Estimates, from a fitted model

# ML-estimated Debye temperature [K]; ML-estimated highest Γ-point phonon frequency [THz]; ML-estimated shear modulus [GPa]; ML-estimated enthalpy of formation [eV/atom]; ML-estimated melting point [K]
GePb₂WSe₆: 163 8.7 16.6 -0.45 1063
lanthanum gold oxide (LaAuO): 228 12 32.1 -2.34 1872
LuNb₆In₆ intermetallic: 307 7.8 65 -0.22 1693
LuGa₁₂Zn₄ intermetallic: 292 7.4 38.9 -0.18 723
SmCoIn₅ intermetallic: 248 6.2 38.6 -0.33 1181
manganese iridium rhodium boride (Mn₂.₁₅Ir₄.₈Rh₀.₂B₂): 306 15 108 -0.35 1763
Ho2ScGe3: 321 7.1 57 -0.94 1878
CsCa2As2: 202 7.5 15.2 -1.06 1509
Al₁₂Ru₄Tm₃ intermetallic: 405 12 75 -0.64 1718
Al₃V₁₅Pd₂Sn₁₀ intermetallic: 383 11 72 -0.23 1473
P4/mmm Ti0.754Zr0.0904B0.1836Al0.972: 579 16 85 -0.53 1775
NaSn₃ intermetallic: 183 4.8 13.1 -0.20 583
Te₂Pd₀.₈₆Au₀.₁₄: 207 5.6 26.0 -0.28 987
indium gallium antimonide (In₀.₂₅Ga₀.₇₅Sb): 248 6.6 29.4 -0.19 891
molybdenum carbide (MoC): 756 18 238 -0.19 2913
Y2SeAs: 317 6.4 49.2 -1.95 2421